Source of all values: a machine-learned model estimating the named method's output, not calculations or measurements. Some random noise has been added.

Here the segregation energy per atom (most stable interface position minus a position inside the semiconductor) for the Nb_i defect at the buried interface of CoSi-covered Si(111) (remark: an idealized interface) is given by estimated r²SCAN as -1.99 eV.
As for the niobium interstitial sitting between the CuTe (relaxed from COD 1526237) film and the Si(110) surface (remark: an idealized interface), the solute segregation energy (energy with the dopant at its preferred interface site less that with it in the semiconductor) with estimated r²SCAN comes out at -2.64 eV.
For the pair binding energy for neutral pair from neutral constituents (> 0 is attractive) for a pair made of a Sc interstitial and N substituting for O in zircon (ZrSiO4), the estimated HSE06 value is 5.4 eV.
Within estimated r2SCAN+rVV10, the relaxed interfacial work of separation for Al(001) on B-terminated AlB2(0001) with 1/4 ML of nitrogen between them (remark: this method has passed no lab check, and failed one on pairs that react) comes to 2.41 J m⁻².
With exchange and correlation described by estimated r2SCAN+rVV10, the work of separation after relaxation for W(110) bonded to NbN(110) with carbon at a coverage of 0.42 ML in between (remark: this method has passed no lab check, and failed one on pairs that react) is about 4.0 J m⁻².
Here the solute segregation energy (energy with the dopant at its preferred interface site less that with it in the semiconductor) for the a-Y0.8Al0.2O1.5/Si(001) interface with the Mg_Si substitutional defect (remark: an idealized interface; a learned potential made the glass) is given by estimated r²SCAN as -1.3 eV.
[estimated HSE06] The binding energy for neutral defects (positive if bound) for the Ta–Sb complex (Ta_{i}–Sb_{Ge}) in zinc-blende SiGe (F-43m, cubic, an ordered alloy) is about 0.2 eV.
For reference, the estimated r²SCAN dopant segregation energy (positive if the dopant prefers the semiconductor interior to every interface site) for the platinum interstitial where Pb meets Si(001) (remark: an idealized interface) is -2.2 eV.
The table lists the estimated r²SCAN separation energy per unit area (after relaxation, impurity kept on the side that minimizes the energy) for a film of Au(111) on SrO-terminated SrTiO3(001) with aluminum at 0.92 monolayer coverage at the interface (remark: not checked against measurements) as 1.2 J m⁻².
Entry for the interface between Sb(0001) and Sr-terminated SrMoO3(001) containing a sheet density of 1.4e15 phosphorus atoms per cm² (remark: not checked against measurements): estimated r²SCAN work of separation = 0.1 J m⁻².
Q: What is the estimated HSE06 interstitial-to-cluster binding energy for one oxygen atom in an interstitial position bound to the dopant-decorated vacancy InV in diamond cubic Si (remark: all defects neutral)? A: 2.1 eV.
Method: estimated r²SCAN; property: work of separation (relaxed separated slabs minus the joined interface, per unit area, with the impurity on its preferred side); structure: In(101) bonded to RuSi(110) with 8.4e14 atoms/cm² of oxygen in between (remark: not checked against measurements); value: 1.1 J m⁻².
The entry for Zn on Si's site next to interstitial Nb in diamond cubic Si (Fd-3m) records the estimated HSE06 binding energy E_b (> 0 is attractive) for neutral defects as about 2.20 eV.
Density functional theory with estimated r²SCAN puts the segregation energy (energy change on moving the dopant from inside the semiconductor to its most stable interface site) for carbon on a host lattice site sitting between the Li film and the SiGe(110) surface (remark: an idealized interface) at -0.8 eV.
